ML-r²SCAN+rVV10 predicts that the (11-20) surface of KPa3O8 (space group R-3m) has an E_vac − E_VBM of 5.72 eV.
ML-r2SCAN gives crystalline Sc3Ti on amorphous ZrO2 (remark: a learned potential made the glass; this method failed a lab check) a WF_eff of 3.49 eV.
ML-r²SCAN with HSE06 band edges gives O vacancy in SrUO2N (space group I4/mcm) (in the growth that favours it most) (remark: further charges may be stable) an energy of defect formation with the Fermi level at the gap centre of 0.93 eV.
an ML model of the study of adsorption in HSE06 (starting from r²SCAN's structures) gives Mg3PtAg2(01-14) surface (space group P-3m1) a HSE06 adsorption energy of F of -1.71 eV.
ML-r2SCAN gives K5Y2Si4O13F (space group P21/m) a bulk modulus B of 74 GPa.
ML-r²SCAN with HSE06 band edges gives ScPt on top of F-terminated diamond (110) (remark: this method failed a lab check) an n-type SBH of 0.82 eV.
ML-RPBE gives dizirconium carbide(100) surface (space group I41/amd) a *OH adsorption energy ΔE from RPBE of -2.06 eV.
ML-HSE06 predicts that the N self-interstitial (N_{i}) in NaTi2N3 (space group P-3m1) (remark: further charges may be stable) has a trap level E_t − E_v (−1/0) of 1.03 eV.
ML-r²SCAN+rVV10 predicts that the (10-10) surface of YBr2F (space group P63/mmc) has an E_surf of 0.21 J/m2.
ML-r2SCAN predicts that Sc4Cu3BP6N2 (space group Cmmm) has a formation energy per atom of -0.98 eV per atom.
ML-r2SCAN predicts that Cu24Si7S (space group Imm2) has a shear modulus G of 55 GPa.
ML-r²SCAN+U predicts that Zn5Fe2O8 (space group R3m) has a bulk modulus B of 155 GPa.